Estimated by a model fitted to DFT

- monoclinic Ga₂O₃, Li incorporated on the Ga sublattice paired with an interstitial Cu atom (Li_Ga–Cuᵢ): surrogate HSE binding energy of the complex (Fermi level at the host's own trapped hole's level, positive means attraction) 0.57 eV
- HfO2 (Pca21), Li on Hf's site next to interstitial H: ML-estimated HSE binding energy of the complex (Fermi level at the host's own trapped hole's level, positive means attraction) 0.65 eV
- 4H-SiC (#186), B incorporated on the Si sublattice paired with Cd incorporated on the C sublattice (B_Si–Cd_C): ML-estimated HSE binding energy of the complex ((B_Si–Cd_C)²⁻ from B_Si⁻ + Cd_C⁻, positive means attraction) 0.81 eV
- hafnon (HfSiO₄), Br incorporated on the O sublattice paired with F incorporated on the O sublattice (Br_O–F_O): estimated HSE binding energy of the complex (EF at midgap, positive means attraction) -0.1 eV
- beta-Si₃N₄ (#176), Si monovacancy paired with an interstitial Be atom (V_Si–Beᵢ): ML-HSE binding energy of the complex ((V_Si–Beᵢ)⁴⁻ from V_Si⁴⁻ + Beᵢ⁰, positive means attraction) 2.48 eV
- diamond-cubic Ge, B substitutional paired with an interstitial Fe atom (B_Ge–Feᵢ): ML-estimated HSE binding energy of the complex (neutral defects, positive means attraction) 0.94 eV
- A-type La₂O₃, Ge incorporated on the La sublattice paired with an interstitial N atom (Ge_La–Nᵢ): ML-HSE binding energy of the complex ((Ge_La–Nᵢ)³⁺ from Ge_La⁺ + Nᵢ²⁺, positive means attraction) 0.69 eV
- cubic In₂O₃, Ga incorporated on the In sublattice paired with I incorporated on the O sublattice (Ga_In–I_O): ML-estimated HSE binding energy of the complex (neutral defects, positive means attraction) 0.63 eV
- zircon-type ZrSiO₄, Al incorporated on the Si sublattice paired with Ga incorporated on the O sublattice (Al_Si–Ga_O): surrogate HSE binding energy of the complex (EF at the VBM, positive means attraction) 1.99 eV
- zinc-blende GaP (#216), Nb incorporated on the Ga sublattice paired with O incorporated on the P sublattice (Nb_Ga–O_P): ML-HSE binding energy of the complex ((Nb_Ga–O_P)⁰ from Nb_Ga⁰ + O_P⁰, positive means attraction) 0.94 eV
- B3 AlAs, B incorporated on the Al sublattice paired with Ga incorporated on the Al sublattice (B_Al–Ga_Al): estimated HSE binding energy of the complex ((B_Al–Ga_Al)⁰ from B_Al⁰ + Ga_Al⁰, positive means attraction) 0.03 eV
- zinc-blende GaAs (#216), Te incorporated on the As sublattice paired with an interstitial Be atom (Te_As–Beᵢ): ML-predicted HSE binding energy of the complex ((Te_As–Beᵢ)³⁺ from Te_As⁺ + Beᵢ²⁺, positive means attraction) -0.81 eV
- CuAu-I ordered In₀.₅Ga₀.₅As (#115), Ga monovacancy paired with an interstitial K atom (V_Ga–Kᵢ), ordered alloy: ML-estimated HSE binding energy of the complex (EF at the CBM, positive means attraction) 1.42 eV
- zinc-blende ZnSe (F-43m), Ba on Zn's site next to Y on Zn's site: ML-HSE binding energy of the complex ((Ba_Zn–Y_Zn)⁺ from Ba_Zn⁰ + Y_Zn⁺, positive means attraction) 0.01 eV
- HfZrO4 (Pc), W on Zr's site next to interstitial Cu, an ordered alloy: ML-estimated HSE binding energy of the complex ((W_Zr–Cuᵢ)⁺ from W_Zr⁰ + Cuᵢ⁺, positive means attraction) 0.44 eV
- theta-Al₂O₃, Ag incorporated on the Al sublattice paired with an interstitial Cl atom (Ag_Al–Clᵢ): ML-estimated HSE binding energy of the complex ((Ag_Al–Clᵢ)²⁻ from Ag_Al²⁻ + Clᵢ⁰, positive means attraction) 0.71 eV